Estimates for ideal, clean interfaces

{"compound": "film of ScN(100) on RbI(100)", "method": "ML-predicted r2SCAN+rVV10", "work of separation [J/m2]": 0.29}
{"compound": "film of Ag(100) on hexagonal Si3N4(10-10)", "method": "ML-predicted r2SCAN+rVV10", "remark": "this method failed a lab check: work of separation", "work of separation [J/m2]": 1.51}
{"compound": "film of K2SnCl6(100) on NaMgAs(001)", "method": "ML-predicted r2SCAN+rVV10", "work of separation [J/m2]": 0.28}
{"compound": "film of NbSi2(0001) on Rb2S(111)", "method": "ML-predicted r2SCAN+rVV10", "remark": "this method failed a lab check: work of separation", "work of separation [J/m2]": 0.47}
{"compound": "film of Li(100) on NiAl(111)", "method": "ML-predicted r2SCAN+rVV10", "work of separation [J/m2]": 2.5}
{"compound": "film of WSi2(001) on NdHg(111)", "method": "ML-predicted r2SCAN+rVV10", "work of separation [J/m2]": 2.68}
{"compound": "film of HfTe3(001) on MoN(10-11)", "method": "ML-predicted r2SCAN+rVV10", "work of separation [J/m2]": 1.89}
{"compound": "P6/mmm MgB2(0001) on Pnma BaH2(100)", "method": "ML-predicted r2SCAN+rVV10", "remark": "this method failed a lab check: work of separation", "work of separation [J/m2]": 2.06}
{"compound": "film of Pd7Se4(110) on MgAu(110)", "method": "ML-predicted r2SCAN+rVV10", "work of separation [J/m2]": 2.14}
{"compound": "I4/mmm WSi2(110) on R-3m RbLuO2(0001)", "method": "ML-predicted r2SCAN+rVV10", "remark": "this method failed a lab check: work of separation", "work of separation [J/m2]": 0.57}
{"compound": "film of CaSO4(010) on Ag2O(100)", "method": "ML-predicted r2SCAN+rVV10", "work of separation [J/m2]": 0.71}
{"compound": "film of IrSi(010) on HfSe2(0001)", "method": "ML-predicted r2SCAN+rVV10", "remark": "this method failed a lab check: work of separation", "work of separation [J/m2]": 0.78}
{"compound": "P4/mmm MnPd(101) on P63/mmc Hf(0001)", "method": "ML-predicted r2SCAN+rVV10", "work of separation [J/m2]": 3.97}
{"compound": "film of PtCoO2(0001) on Ti2AlN(0001)", "method": "ML-predicted r2SCAN+rVV10", "work of separation [J/m2]": 7.86}
{"compound": "film of ZnO(11-20) on ZrSe3(001)", "method": "ML-predicted r2SCAN+rVV10", "work of separation [J/m2]": 0.42}
{"compound": "Fm-3m CdF2(111) on R-3m NiCl2(0001)", "method": "ML-predicted r2SCAN+rVV10", "work of separation [J/m2]": 0.26}